Within ML-r2SCAN+rVV10 shifted to the HSE06 gap, orthorhombic BaLaCuTe₂Se (space group Cmcm) is found to have a photon energy hν at the 10 per micron onset of direct absorption of 2.82 eV.